ML estimates for possibly hypothetical materials (not first-principles results).

ML-r²SCAN+rVV10 gives monoclinic AgZr7K10P7Se2S35 (C2/m, monoclinic) a bulk modulus of 23 GPa.
ML-r²SCAN, from the Fermi surface predicts that orthorhombic SnCu2Te2Se (P222_1, orthorhombic) has a mean plasma frequency of 0.5 eV.
ML-r2SCAN meta-GGA predicts that B in the Au matrix (T = 650 K) has a free energy of segregation to grain boundaries of -0.2 eV.
ML-r2SCAN meta-GGA gives trigonal Ni4Co2Sr2TeSe8 (P3m1, trigonal) a plasma frequency of 1.7 eV.
ML-HSE06 + SOC gives the junction between In0.375Ga0.625As and Hg0.625Zn0.375S0.75Te0.25, coherently strained to (110)-oriented InP (remark: this method failed a lab check) a hole barrier from the first layer into the second of 0.4 eV.
ML-GGA-PBEsol gives orthorhombic Au3LaCs (Cmcm, orthorhombic) a bulk modulus of 35 GPa.
ML-HSE06 hybrid DFT predicts that Ac2BaO (P4/nmm) has a formation energy of -1.3 eV per atom.
ML-r²SCAN+rVV10 with HSE06 band edges predicts that cubic LiCl(100) on top of orthorhombic ScAlN2(110) [wurtzite (10-10)] has a valence offset (film less substrate) of -2.3 eV.
ML-r²SCAN+rVV10 with HSE06 band edges gives orthorhombic Ag2SiO3(001) on top of rhombohedral CaCN2(01-12) a valence offset (film less substrate) of -0.3 eV.
ML-r2SCAN meta-GGA predicts that rhombohedral YNaS2 (R-3m, rhombohedral) has a static dielectric constant of 12.
ML-r²SCAN+rVV10 predicts that monolayer WSSe (Se side down) on Cu(111) has a unrelaxed work of separation of 0.7 J/m².
ML-r2SCAN meta-GGA gives orthorhombic ScFeSbPdO7 (Fdd2, orthorhombic) a predicted band gap of 0.4 eV.